Estimates for ideal, clean interfaces

According to ML-predicted r²SCAN+rVV10, cubic Mo<sub>3</sub>Ga (110) on pyrochlore Bi<sub>2</sub>Ir<sub>2</sub>O<sub>7</sub> (110) has an ideal work of separation of 4.09 J/m².
According to ML-predicted r²SCAN+rVV10, hexagonal Pd<sub>2</sub>Si (11-21) on hexagonal SrAg<sub>5</sub> (10-10) has an ideal work of separation of 2.29 J/m².
According to ML-predicted r²SCAN+rVV10, P63/mmc Nd(0001) on F-43m BP(110) (remark: this method failed a lab check: work of separation) has an ideal work of separation of 2.6 J/m².
According to ML-predicted r²SCAN+rVV10, CsCl-type TbZn (100) on antifluorite Ir<sub>2</sub>P (110) has an ideal work of separation of 4.19 J/m².
According to ML-predicted r²SCAN+rVV10, R-3c IrF3(10-11) on Fd-3m Ge(111) has an ideal work of separation of 2.17 J/m².
According to ML-predicted r²SCAN+rVV10, tetragonal CuAu (001) on orthorhombic Nb<sub>5</sub>B<sub>6</sub> (010) has an ideal work of separation of 4.21 J/m².
According to ML-predicted r²SCAN+rVV10, orthorhombic TcP<sub>3</sub> (100) on monoclinic BiVO<sub>4</sub> (11-1) has an ideal work of separation of 0.64 J/m².
At the ML-predicted r²SCAN+rVV10 level, fcc Pd (111) on body-centered tetragonal In (001) shows an ideal work of separation of 3.13 J/m².
According to ML-predicted r²SCAN+rVV10, orthorhombic SrBi<sub>2</sub>Ta<sub>2</sub>O<sub>9</sub> (110) on hexagonal MoS<sub>2</sub> (0001) has an ideal work of separation of 0.35 J/m².
At the ML-predicted r²SCAN+rVV10 level, cubic Laves phase HfMo<sub>2</sub> (110) on monoclinic ZrSe<sub>3</sub> (001) (remark: this method failed a lab check: work of separation) shows an ideal work of separation of 3.28 J/m².
At the ML-predicted r²SCAN+rVV10 level, monoclinic MoO<sub>2</sub> (100) on tetragonal MgF<sub>2</sub> (110) (remark: this method failed a lab check: work of separation) shows an ideal work of separation of 1.38 J/m².
According to ML-predicted r²SCAN+rVV10, rhombohedral Ni<sub>3</sub>Se<sub>2</sub> (01-12) on rhombohedral TlBiS<sub>2</sub> (10-14) (remark: this method failed a lab check: work of separation) has an ideal work of separation of 0.37 J/m².
At the ML-predicted r²SCAN+rVV10 level, orthorhombic Pt<sub>2</sub>Ge<sub>3</sub> (100) on bcc V (110) shows an ideal work of separation of 3.96 J/m².
According to ML-predicted r²SCAN+rVV10, hexagonal MgB<sub>2</sub> (10-11) on tetragonal MoSi<sub>2</sub> (101) has an ideal work of separation of 3.97 J/m².
According to ML-predicted r²SCAN+rVV10, monoclinic NbTe<sub>2</sub> (20-1) on trigonal SnS<sub>2</sub> (0001) (remark: this method failed a lab check: work of separation) has an ideal work of separation of 0.3 J/m².
At the ML-predicted r²SCAN+rVV10 level, P63/mmc Ti2GaN(0001) on I41md NbAs(101) shows an ideal work of separation of 3.91 J/m².
According to ML-predicted r²SCAN+rVV10, orthorhombic PtSi (100) on hexagonal Co (10-11) has an ideal work of separation of 3.66 J/m².
According to ML-predicted r²SCAN+rVV10, β-Mo<sub>2</sub>N (100) on tetragonal PbClF (001) (remark: this method failed a lab check: work of separation) has an ideal work of separation of 0.77 J/m².
According to ML-predicted r²SCAN+rVV10, VSi-terminated A15-type V<sub>3</sub>Si (001) with a Sb (0001) overlayer (remark: this method has passed no lab check, and failed one on pairs that react) has an ideal work of separation of 2.19 J/m².
At the ML-predicted r²SCAN+rVV10 level, bcc Nb (110) on cubic HfW<sub>2</sub> (110) shows an ideal work of separation of 4.75 J/m².
According to ML-predicted r²SCAN+rVV10, cubic Li<sub>2</sub>S (110) on orthorhombic CoAsS (120) has an ideal work of separation of 0.63 J/m².
According to ML-predicted r²SCAN+rVV10, body-centered tetragonal In (110) on cubic Laves phase HfMo<sub>2</sub> (100) has an ideal work of separation of 3.24 J/m².
According to ML-predicted r²SCAN+rVV10, Pmn21 Cu2CdSiSe4(010) on P2/c LuTaO4(010) has an ideal work of separation of 0.25 J/m².
According to ML-predicted r²SCAN+rVV10, cubic AuZn (111) on hexagonal BN (0001) (remark: this method failed a lab check: work of separation) has an ideal work of separation of 0.45 J/m².